At the ML-DFT (r2SCAN) level, Ca<sub>4</sub>V<sub>6</sub>Fe<sub>2</sub>Ag<sub>3</sub>Pt<sub>9</sub> (P3m1) shows a v<sub>F</sub>,rms of 2.15 ×10⁵ m/s.
According to ML-r2SCAN shifted to the HSE06 gap, Bi<sub>2</sub>O<sub>2</sub>(SO<sub>4</sub>) (Ccce) has a predicted energy difference ΔE (absorption onset minus band gap) of 0.517 eV.
According to ML-DFT (r2SCAN), La<sub>4</sub>Al<sub>29</sub>Cu<sub>2</sub>Rh<sub>6</sub> (I4/mmm) has a reflectance at 450 nm of 54.2 %.
According to ML-r2SCAN+U+rVV10, rubidium nickel chloride (RbNiCl<sub>3</sub>) (P6<sub>3</sub>/mmc) (at a temperature of 300 K) has a wave-like tunneling share of κ<sub>L</sub> in percent of 11.0.
According to ML-DFT (r2SCAN), Ca<sub>3</sub>Nb<sub>12</sub>Si<sub>4</sub>Ir<sub>4</sub> (I4/mmm) has a reflectance at 633 nm of 53.9 %.
At the ML-r2SCAN+rVV10 shifted to the HSE06 gap level, HgNpMnCl<sub>6</sub> (P312) shows a long-wavelength refractive-index anisotropy of 0.033.
According to ML-DFT (r2SCAN), Nb<sub>5</sub>Tc<sub>4</sub>Ir (P4/mmm) has a calculated density of 10.9 g cm⁻³.
At the ML-DFT (r2SCAN) level, Sc9In9Cu5Ni7 (C2) shows an unscreened plasma energy (minimum over polarisation directions) of 1.67 eV.
At the ML-DFT (r2SCAN) level, MoCoC (Pnma) shows a real relative permittivity (n² − k²) at 633 nm of 2.3.
According to ML-HSE06 + SOC, the Al<sub>0.5625</sub>Ga<sub>0.4375</sub>As<sub>0.3125</sub>Sb<sub>0.6875</sub>–InP heterointerface, coherently strained to (001)-oriented InAs has a predicted band gap E<sub>g</sub> of Al<sub>0.5625</sub>Ga<sub>0.4375</sub>As<sub>0.3125</sub>Sb<sub>0.6875</sub> of 1.18 eV.
According to ML-DFT (r2SCAN), LaFe<sub>2</sub>Si<sub>6</sub>B<sub>4</sub> (P4/mbm) has a maximum ρλ over the transport axes of 64 ×10⁻¹⁶ Ω m².
At the ML-r2SCAN+rVV10 level, Ag<sub>2</sub>ZnSiTe<sub>4</sub> (I-42m) shows an in-plane (ab) hole effective mass of 0.49 m₀.